Surrogate-model predictions

| Formula | Case | Functional | Binding energy (positive if they attract) (As_Si(+1) + Be_C(-2) → As_Si–Be_C(-1)) [eV] |
|---|---|---|---|
| 4H-silicon carbide | Be_C–As_Si center | surrogate DFT-HSE06 | 1.91 |